- intermetallic ScPd2Ir (space group Fm-3m), neutral vacant Ir site, Ir-rich limit: ML-r2SCAN energy of formation 0.62 eV
- TaNaSi2O7 (space group Pc), neutral vacant Ta site, Ta-rich limit: ML-r2SCAN energy of formation 16.49 eV
- NbHf5SiGe2 (space group P4/mbm), neutral vacant Nb site, Nb-rich limit: ML-r2SCAN energy of formation 2.65 eV
- Sc4SiSeS2 (space group R-3m), neutral Se vacancy, Se-rich: ML-r2SCAN+rVV10 energy of formation 4.24 eV
- Na2CsC5O4 (space group P-1), neutral vacant Cs site, Cs-rich limit: ML-r2SCAN energy of formation 4.18 eV
- infinite-layer NiNdO2, neutral vacant O site, O-rich limit: ML-r2SCAN energy of formation 4.88 eV
- As2O5 (space group C2/c), neutral vacant O site, O-rich limit: ML-r2SCAN energy of formation 2.32 eV
- PtInBi (space group F-43m), neutral Bi vacancy, Bi-rich: ML-r2SCAN energy of formation 1.19 eV
- intermetallic BaSrPt2 (space group P-6m2), neutral vacant Pt site, Pt-rich limit: ML-r2SCAN energy of formation 1.45 eV
- lead cadmium uranium sulfide (Pb2CdUS6) (space group R3), neutral vacant S site, S-rich limit: ML-r2SCAN+rVV10 energy of formation 1.60 eV
- thallium aluminum nitride (TlAlN2) (space group Pna21), neutral vacant N site, N-rich limit: ML-r2SCAN energy of formation 1.09 eV
- intermetallic PdMg (space group Cmcm), neutral vacant Pd site, Pd-rich limit: ML-r2SCAN energy of formation 1.55 eV
- Be3TeSe2 (space group Cc), neutral vacant Se site, Se-rich limit: ML-r2SCAN+rVV10 energy of formation 5.03 eV
- sodium beryllium oxide (Na2BeO2) (space group Fmmm), neutral vacant O site, O-rich limit: ML-r2SCAN energy of formation 6.34 eV
- calcium aluminum antimonide (Ca3Al2Sb4) (space group Pnnm), neutral vacant Al site, Al-rich limit: ML-r2SCAN+rVV10 energy of formation 2.01 eV
- copper scandium hafnium sulfide (CuScHfS4) (space group Imma), neutral vacant Cu site, Cu-rich limit: ML-r2SCAN+rVV10 energy of formation 0.92 eV
- calcium lanthanum iridium oxide (Ca3La2Ir3O14) (space group C2/m), neutral vacant O site, O-rich limit: ML-r2SCAN energy of formation 1.93 eV
- intermetallic Zr4In2Pt (space group I41/amd), neutral vacant Zr site, Zr-rich limit: ML-r2SCAN energy of formation 2.00 eV
- CaTiO3 (space group P4mm), neutral Ca vacancy, Ca-rich: ML-r2SCAN energy of formation 9.02 eV
- gold silver bismuth sulfide (AuAg2BiS4) (space group I-42m), neutral vacant S site, S-rich limit: ML-r2SCAN energy of formation 0.51 eV
- intermetallic Ni13Ag6Pt7W8 (space group Pbam), neutral vacant Ni site, Ni-rich limit: ML-r2SCAN energy of formation 1.42 eV
- strontium titanium hafnium oxide (SrTiHf2O7) (space group Fd-3), neutral vacant Hf site, Hf-rich limit: ML-r2SCAN energy of formation 15.72 eV
- ruthenium boride (RuB) (space group Cmcm), neutral vacant Ru site, Ru-rich limit: ML-r2SCAN energy of formation 2.67 eV
- AuGeN (space group I4/mmm), neutral vacant Au site, Au-rich limit: ML-r2SCAN energy of formation 0.83 eV